Machine-learning estimates:

trigonal PdMoF6 [P-31c] / ML-r²SCAN+U / predicted band gap volume deformation potential 0.3 eV
monoclinic N18H18O5 [C2] / ML-r²SCAN+rVV10 / m*_DOS (electrons) 10 m₀
rhombohedral CaZrSc5Al2AgRh [R3m] / ML-r2SCAN / optical dielectric constant (imaginary part, 633 nm) 17
monoclinic C16H12F2O5Zn [P21] / ML-r²SCAN+rVV10 / m*_DOS (electrons) 7 m₀
tetragonal BaIn2Se4 [I4/m] / ML-r²SCAN+rVV10 / predicted smallest direct band-gap energy Eg,dir 2.4 eV
orthorhombic CuAuCrO5 [Cmme] / ML-r²SCAN+U+rVV10 / lowest energy among non-FM spin configurations, referenced to FM -12 meV per magnetic atom
monoclinic Mg2VO3(PO4) [Cm], at 300 K / ML-r2SCAN / lattice contribution to the thermal conductivity 3.0 W/m·K
tetragonal Mn2ZnP2 [P42/nmc] / ML-r2SCAN / atomisation energy per atom 3.4 eV atom⁻¹
hexagonal La3MnInSe7 [P63] / ML-r²SCAN shifted to the HSE06 gap / static index of refraction (electronic only) 2.7
CaThBi [P4/nmm] / ML-r2SCAN / reflectivity (550 nm) 41 %
monoclinic Y4Ir2In3 [C2/m] / ML-r2SCAN / interband contribution to ε2 at 1.5 eV 21
hexagonal Ca4CuAgSc2 [P-6m2] / ML-r²SCAN+rVV10 / interband contribution to ε2 at 0.5 eV 80